Estimates, from a fitted model

Columns: ML-estimated formation energy [eV/atom]; ML-estimated highest optical phonon frequency [cm⁻¹]; ML-estimated average atomic volume [Å³]; ML-estimated total thermal conductivity [W/(m K)]; ML-estimated compression modulus [gigapascals]
Y₃V₂O₁₀: -3.3 890 13.18 6.1 124
Sb₀.₉In₀.₁I₃ (R3̄): -0.31 180 42.2 0.389 10.4
Mg₂C: -0.06 410 13.51 20.3 98
VH₃: -0.06 1600 6.05 25.8 111
Yb₇Au₁₀ (R3̄m): -0.8 150 21.9 19.9 85
Gd₅P₃: -1.4 260 24.7 3.05 74
CsBrCl2: -1.3 330 34.7 0.481 9.0
Rb₃TbCr₂I₆Br₆: -1.4 260 36.4 0.432 13.4
Zn₃Ga: -0.06 220 15.87 74 73
Zn₂Mn₃O₈: -1.9 670 10.29 4.42 173
NbAl₁.₆Pd₀.₄: -0.57 470 15.75 16.7 168
Ce₀.₆La₀.₄O₁.₈₈₅: -3.8 530 14.30 6.9 167
B₁₄Co₆Ge₃Mg₂Nb₃: -0.47 770 9.73 15.9 219
V₂Ni₂SeO₉: -1.7 980 11.88 2.28 83
LiH₂BrO₃ (P2₁/c): -0.80 2100 11.98 0.99 21.4
SbH₃: 0.28 2600 17.59 5.5 6.5